# Machine-learning estimates for possibly hypothetical materials (not first-principles results)

We ran ML-r2SCAN+rVV10 on Ca4Te2SeS in P2/m, No. 10 and found that its shear modulus of elasticity is 33.5 GPa.

We ran ML-r2SCAN on Ga8Ni3Sb24Rh in P-62m, No. 189 and found that its shear modulus of elasticity is 32.8 GPa.

When Be4As2Te in I-4m2, No. 119 is calculated with ML-r2SCAN, the shear modulus of elasticity is 58 GPa.

We ran ML-r2SCAN on HfNbBi2 in Amm2, No. 38 and found that its shear modulus of elasticity is 48.8 GPa.

We ran ML-r2SCAN+rVV10 on C10H6N4S5Zn in P-1 and found that its shear modulus of elasticity is 5.9 GPa.

We ran ML-r2SCAN on Ca2Y3Sn4 in P21/c, No. 14 and found that its shear modulus of elasticity is 35.5 GPa.

When MnSbS2 in R-3m is calculated with ML-r2SCAN+D4, the shear modulus of elasticity is 19.6 GPa.

We ran ML-r2SCAN on wurtz-stannite Cu2CdSiS4 and found that its shear modulus of elasticity is 30.3 GPa.

We ran ML-r2SCAN+rVV10 on B14H12CoN4 in C2/c and found that its shear modulus of elasticity is 8.9 GPa.

When CaGa2Se4 in P-3m1, No. 164 is calculated with ML-r2SCAN+rVV10, the shear modulus of elasticity is 18.8 GPa.

When Zn7Ga21Ni2Sn3Ir9 in P4mm, No. 99 is calculated with ML-r2SCAN, the shear modulus of elasticity is 56 GPa.

We ran ML-PBEsol on Ba5Hf6Mn3Ga5Sb4 in P1, No. 1 and found that its shear modulus of elasticity is 28.6 GPa.

When Lu2HfGa4SiPd2 in I4/mmm, No. 139 is calculated with ML-r2SCAN, the shear modulus of elasticity is 58 GPa.

When Ba4SrSn2S8 in P-1, No. 2 is calculated with ML-r2SCAN+rVV10, the shear modulus of elasticity is 18.4 GPa.

When NaAgRh2Se4 in P31, No. 144 is calculated with ML-r2SCAN+rVV10, the shear modulus of elasticity is 30.1 GPa.

When Y3PTe2 in C2/m, No. 12 is calculated with ML-r2SCAN+rVV10, the shear modulus of elasticity is 44.1 GPa.

We ran ML-r2SCAN on CaAlRu2Si4 in Pm and found that its shear modulus of elasticity is 68 GPa.

We ran ML-r2SCAN+rVV10 on Y4CP in C2/c, No. 15 and found that its shear modulus of elasticity is 35.5 GPa.

When YZr3Sc2AgAu9 in R-3m, No. 166 is calculated with ML-r2SCAN, the shear modulus of elasticity is 33.1 GPa.

When Pd4CuZn5 in P4/mmm is calculated with ML-r2SCAN, the shear modulus of elasticity is 50 GPa.

When Ba3Zn3Ni5Sn3Ir3 in R32, No. 155 is calculated with ML-r2SCAN, the shear modulus of elasticity is 29.8 GPa.

We ran ML-r2SCAN on Sc2ZrTaOs4 in P4/mmm, No. 123 and found that its shear modulus of elasticity is 117 GPa.

We ran ML-r2SCAN on Ag2SnGeTe3S3 in P21/c, No. 14 and found that its shear modulus of elasticity is 10.4 GPa.

When KPd4Pt3 in I4/mmm, No. 139 is calculated with ML-r2SCAN, the shear modulus of elasticity is 44.0 GPa.

We ran ML-r2SCAN on La2Cd2AsPO2 in P-1 and found that its shear modulus of elasticity is 36.5 GPa.

We ran ML-r2SCAN on NbGa2GeBO in P2/m and found that its shear modulus of elasticity is 64 GPa.

We ran ML-r2SCAN on La5Ga14Rh2Au2 in P4/mmm, No. 123 and found that its shear modulus of elasticity is 47.3 GPa.

We ran ML-r2SCAN+rVV10 on BaZn8Cd2S18 in I-4, No. 82 and found that its shear modulus of elasticity is 22.5 GPa.

When Yb(SeO4)F in Pnnm, No. 58 is calculated with ML-r2SCAN+U, the shear modulus of elasticity is 36.6 GPa.

When Mg3Ni8In in R3m is calculated with ML-r2SCAN, the shear modulus of elasticity is 64 GPa.

We ran ML-r2SCAN on LaNiSi3 in Pm, No. 6 and found that its shear modulus of elasticity is 72 GPa.

When SrAg2GeSeS3 in P1, No. 1 is calculated with ML-r2SCAN+rVV10, the shear modulus of elasticity is 17.5 GPa.